# Approximate values from a learned model for materials that may not exist

Formula & Space group & Method & Result \\
\hline
cubic CaPdAu4 & F-43m, cubic & ML-DFT (r2SCAN) & ρ_calc 13.4 g/cm3 \\
rhombohedral Tl3PS3 & R3m, rhombohedral & ML-r²SCAN+rVV10 & DFT+SOC formation energy -0.33 eV per atom \\